Estimates, from a fitted model

# ML-estimated formation enthalpy [eV/atom]; ML-estimated thermal conductivity [W/m·K]; ML-estimated modulus of rigidity [GPa]; ML-estimated indentation hardness [gigapascals]; ML-estimated Debye temperature [K]
SN3O10 -0.36, 2.0, 6.6, 0.71, 230
SmGa0.08Co0.92O2.982 -2.62, 3.7, 90, 12, 460
H3N5Zn6 -0.20, 6.7, 39, 4.7, 400
K3AlH6 (P21/c) -0.31, 2.4, 14, 2.0, 370
Ni3Ge2Pb8O21 -1.19, 1.6, 45, 5.7, 290
C2CaCoO6 -2.01, 4.1, 46, 4.1, 530
AsMg2 -0.58, 6.7, 33, 3.4, 360
As2Ba2O7 -2.39, 2.0, 25, 3.1, 300